Estimates, from a fitted model

ML-estimated volume per atom [Å³ per atom]:
Co2.64Fe0.36Sn2S2: 15.69
CsAlP3HO10: 13.81
CsNa2BP2O8: 13.57
Ca0.46Fe0.54O: 12.53
KHoH2Se2O9 [P21/c]: 13.76
CoSi2Yb2: 18.34
K2InCuF7: 14.83
Sr2AsH: 26.0